Approximate values from a learned model for known or invented materials (not calculations)

Cs3HBr2 (P-3m1) by ML-r2SCAN+rVV10 => valence band DOS mass 12.4 m_0
BaSrCuSb (F-43m) by ML-r2SCAN+rVV10 => valence band DOS mass 0.87 m_0
TlH2VO3 (Pna2_1) by ML-DFT (r2SCAN) => valence band DOS mass 3.83 m_0
O10H8Br2N2Pd (C2/c) by ML-r2SCAN+rVV10 => valence band DOS mass 14.5 m_0